Machine-learning estimates for real and hypothetical materials (not simulated directly):

At the ML-r²SCAN level, amorphous SiO$_{2}$/HfO$_{2}$ with a mixed-oxide dipole layer (50% B, 50% Tm, 10.9×10¹⁴ cations/cm²) (remark: a learned potential made the glass; this method failed a lab check; the HfO2 is largely crystalline) shows a threshold voltage shift ΔV$_{th}$ of -0.19 V.
At the ML-HSE06 level, orthorhombic Na$_{2}$DyCl$_{5}$ (space group Pnma, No. 62) (remark: 4f levels left out) shows an estimated electronic band gap of 6.2 eV.
At the ML-r²SCAN level, ZrSr on a-SiO$_{2}$ (remark: a learned potential made the glass) shows a work of separation with slabs frozen at the interface geometry of 2.7 J/m².
At the ML-r2SCAN on a learned potential's paths level, diffusion of interstitial Si in orthorhombic Ti$_{3}$Fe$_{2}$Si$_{3}$ (space group Cmcm, No. 63) (path: the easiest) shows an E$_{mig}$ of 1.5 eV.
At the ML-r2SCAN with HSE06 band edges level, a native Sr interstitial in orthorhombic SrCaNiN$_{2}$ (space group Pnma, No. 62) (growth conditions giving the lowest defect formation energy) (remark: further charges may be stable) shows a formation energy ΔE$_{f}$ with the Fermi level at the center of the bandgap of 3.9 eV.
At the ML-r2SCAN+rVV10 level, a (102)-oriented surface of tetragonal CoIr$_{2}$S$_{5}$ (space group I-4, No. 82) shows a WF of 5.5 eV.
At the ML-r2SCAN+rVV10 level, a (001)-oriented surface of monoclinic Ca$_{3}$InSn$_{3}$ (space group C2/m, No. 12) shows a WF of 3.7 eV.
According to ML-HSE06, monoclinic Ba$_{4}$(CO$_{3}$)Cl$_{6}$·H$_{2}$O (space group P2$_{1}$/m, No. 11) has an estimated electronic band gap of 6.4 eV.